Rough figures, taken from calculations and perturbed at random

We ran approximate DFT-HSE06 on the Mg_Hf-N_O associate in hafnium zirconate [No. 7] (chemically ordered alloy) (remark: the host may rearrange around Mg_Hf–N_O(0)) and found that its ε(0/−) − Ev is 2.41 eV.
When Ta_Hf in m-hafnium(IV) oxide is calculated with approximate DFT-HSE06, the ε(0/−) − Ev is 5.18 eV.
We ran approximate DFT-HSE06 on the N_C-Sc_Si associate in 4H-carborundum [No. 186] (remark: at or just beyond a band edge in HSE06) and found that its ε(+/0) − Ev is 0.09 eV.
We ran approximate DFT-HSE06 on N on O's site next to interstitial Ga in β-Ga2O3 [C2/m] and found that its ε(2+/0) − Ev is 3.94 eV.